Surrogate-model predictions for possibly hypothetical materials (not calculations):

- monoclinic YBiS3 (P2_1/m), temperature: 300 K: ML-r²SCAN+rVV10 lattice part of the thermal conductivity along c 1.60 W/(m K)